Estimates from a network trained on simulations

| Compound | Space group | Functional | Resistivity times mean free path along worst axis [×10⁻¹⁶ Ω m²] |
|---|---|---|---|
| Fe6CoRh | P4/mmm | ML-r²SCAN | 14.4 |
| Sr3Be2Ge4 | C2/m | ML-r²SCAN | 125 |
| orthorhombic Ca6Si5Sr | Cmmm, no. 65 | ML-r²SCAN | 120 |
| monoclinic CaSb2 | C2/c, no. 15 | ML-r²SCAN | 128 |
| tetragonal HfYPd | I4mm, no. 107 | ML-r²SCAN | 19.1 |
| orthorhombic Cr2CoOs | Immm, no. 71 | ML-r²SCAN | 16.4 |
| orthorhombic Ti3Ga3Cu2 | Immm, no. 71 | ML-r²SCAN | 34.4 |
| orthorhombic Nb3Fe2Si3 | Cmcm, no. 63 | ML-r²SCAN | 33.3 |
| orthorhombic Ge4Au3Rh | Immm, no. 71 | ML-r²SCAN | 24.3 |
| CaPd2Au10 | Fmmm | ML-r²SCAN | 18.7 |
| orthorhombic La5Mg2Sn5 | C222_1, no. 20 | ML-r²SCAN | 78 |
| rhombohedral Ru2IrN | R-3m, no. 166 | ML-r²SCAN | 9.6 |
| tetragonal Ca4AuAl | P4/mmm, no. 123 | ML-r²SCAN | 22.1 |
| orthorhombic Ca4Ga3Ag6Pd22Pt3 | Cmcm, no. 63 | ML-r²SCAN | 29.3 |
| rhombohedral YZr8In2GaSi4 | R-3, no. 148 | ML-r²SCAN | 35.9 |
| hexagonal UZn21FeGe7Ir30 | P6_3mc, no. 186 | ML-r²SCAN | 52 |
| monoclinic TaSb2S | Pm, no. 6 | ML-r2SCAN+rVV10 | 116 |
| SmRh2La2 | I4/mmm | ML-r²SCAN | 20.3 |
| FeNiPd2 | R3m | ML-r²SCAN | 12.9 |
| hexagonal LiLuSn | P6_3mc, no. 186 | ML-r²SCAN | 71 |
| orthorhombic HfCo5Ni10Ag8 | Pmmm, no. 47 | ML-r²SCAN | 20.0 |
| tetragonal La2RhAu3Sb4 | P-4m2, no. 115 | ML-r²SCAN | 44.1 |
| tetragonal LuMn2Fe6CuPb2 | I4mm, no. 107 | ML-r²SCAN | 27.3 |
| monoclinic SrTl4 | C2/m, no. 12 | ML-r²SCAN | 30.3 |